Output of a DFT surrogate:

crystal, symmetry, theory, remark, result
hexagonal Sr₃GaN₃ (0001)/pyrochlore Bi₂Ru₂O₇ (111) interface, -, ML-r²SCAN+rVV10, this method failed a lab check, work of separation 1.79 J/m²
VY₂O, #59, ML-r²SCAN, -, estimated band gap 0.00 eV